Estimates from a network trained on simulations for known or invented materials (not calculations)

We ran ML-r2SCAN+rVV10 with HSE06 band edges on Cu(111) on ZrO2(001) (tetragonal zirconia structure) and found that its Schottky barrier Φ_n is 1.17 eV.
When CoAl(110) on LiF(001) (rock salt structure) is calculated with ML-r2SCAN+rVV10 with HSE06 band edges, the Schottky barrier Φ_n is 6.02 eV.
We ran ML-r2SCAN+rVV10 with HSE06 band edges on CaMoO4(112) (scheelite type) covered by Sb(0001) and found that its Schottky barrier Φ_n is 0.79 eV.
When Os(0001) on BiOCl(001) (matlockite structure) is calculated with ML-r2SCAN+rVV10 with HSE06 band edges, the Schottky barrier Φ_n is 0.08 eV.
When HfSiO4(100) (zircon type) covered by Al3Sc(111) is calculated with ML-r2SCAN+rVV10 with HSE06 band edges, the Schottky barrier Φ_n is 2.20 eV.
We ran ML-r2SCAN+rVV10 with HSE06 band edges on MgWO4(010) (wolframite type) covered by Zn(0001) and found that its Schottky barrier Φ_n is 0.84 eV.
We ran ML-r2SCAN+rVV10 with HSE06 band edges on SiC(10−10) (4H structure) covered by TiAl(101) and found that its Schottky barrier Φ_n is 1.42 eV.
When NaF(110) (rock salt type) covered by Pb(001) is calculated with ML-r2SCAN+rVV10 with HSE06 band edges, the Schottky barrier Φ_n is 3.68 eV.
We ran ML-r2SCAN+rVV10 with HSE06 band edges on Bi2O3(010) (bismite type) covered by Al(001) and found that its Schottky barrier Φ_n is 0.92 eV.
When MgGa2O4(001) (spinel type) covered by Re(0001) is calculated with ML-r2SCAN+rVV10 with HSE06 band edges, the Schottky barrier Φ_n is 1.51 eV.
We ran ML-r2SCAN+rVV10 with HSE06 band edges on Ga2O3(01−12) (corundum structure) covered by Cu(111) and found that its Schottky barrier Φ_n is 1.43 eV.
We ran ML-r2SCAN+rVV10 with HSE06 band edges on Cu(111) on KBr(001) (rock salt structure) and found that its Schottky barrier Φ_n is 2.43 eV.
We ran ML-r2SCAN+rVV10 with HSE06 band edges on LaGaO3(010) (orthorhombic perovskite type) covered by Ir(111) and found that its Schottky barrier Φ_n is 3.05 eV.
When Y2SiO5(001) (X2 oxyorthosilicate type) covered by Pd(001) is calculated with ML-r2SCAN+rVV10 with HSE06 band edges, the Schottky barrier Φ_n is 3.92 eV.
When ZnAl2O4(001) (spinel type) covered by Sb(0001) is calculated with ML-r2SCAN+rVV10 with HSE06 band edges, the Schottky barrier Φ_n is 2.97 eV.
When BeAl2O4(100) (olivine type) covered by AgMg(110) is calculated with ML-r2SCAN+rVV10 with HSE06 band edges, the Schottky barrier Φ_n is 4.19 eV.
We ran ML-r2SCAN+rVV10 with HSE06 band edges on Nb(110) on Na2O(111) (antifluorite structure) and found that its Schottky barrier Φ_n is 2.31 eV.
When LaOBr(001) (matlockite type) covered by Cu(001) is calculated with ML-r2SCAN+rVV10 with HSE06 band edges, the Schottky barrier Φ_n is 1.31 eV.
We ran ML-r2SCAN+rVV10 with HSE06 band edges on CuAlO2(01−12) (delafossite type) covered by Bi(0001) and found that its Schottky barrier Φ_n is 1.66 eV.
When MgF2(101) (rutile type) covered by V(110) is calculated with ML-r2SCAN+rVV10 with HSE06 band edges, the Schottky barrier Φ_n is 2.78 eV.
We ran ML-r2SCAN+rVV10 with HSE06 band edges on Ta(110) on Ta2O5(111) (B-type pentoxide structure) and found that its Schottky barrier Φ_n is 0.65 eV.
When Zn(0001) on KCl(110) (rock salt structure) is calculated with ML-r2SCAN+rVV10 with HSE06 band edges, the Schottky barrier Φ_n is 2.80 eV.
We ran ML-r2SCAN+rVV10 with HSE06 band edges on La2O3(0001) (A-type sesquioxide type) covered by Mo(110) and found that its Schottky barrier Φ_n is 1.34 eV.
We ran ML-r2SCAN+rVV10 with HSE06 band edges on YOF(0001) (rhombohedral oxyfluoride type) covered by Sr(111) and found that its Schottky barrier Φ_n is 1.07 eV.
When SnO2(100) (rutile type) covered by Mo(110) is calculated with ML-r2SCAN+rVV10 with HSE06 band edges, the Schottky barrier Φ_n is -0.50 eV.
When Pb(001) on Sr-ended SrHfO3(101) (orthorhombic perovskite structure) is calculated with ML-r2SCAN+rVV10 with HSE06 band edges, the Schottky barrier Φ_n is 2.81 eV.
When CaSnO3(001) (orthorhombic perovskite type) covered by V(110) is calculated with ML-r2SCAN+rVV10 with HSE06 band edges, the Schottky barrier Φ_n is 0.08 eV.
When Ta2O5(110) (B-type pentoxide type) covered by Ni(111) is calculated with ML-r2SCAN+rVV10 with HSE06 band edges, the Schottky barrier Φ_n is 1.87 eV.
We ran ML-r2SCAN+rVV10 with HSE06 band edges on LaInO3(001) (orthorhombic perovskite type) covered by Pd(001) and found that its Schottky barrier Φ_n is 2.07 eV.
When ZnO(11−20) (wurtzite type) covered by Al(001) is calculated with ML-r2SCAN+rVV10 with HSE06 band edges, the Schottky barrier Φ_n is -0.35 eV.
When Ga(010) on YAlO3(100) (orthorhombic perovskite structure) is calculated with ML-r2SCAN+rVV10 with HSE06 band edges, the Schottky barrier Φ_n is 3.08 eV.
When LiF(001) (rock salt type) covered by K(110) is calculated with ML-r2SCAN+rVV10 with HSE06 band edges, the Schottky barrier Φ_n is 4.22 eV.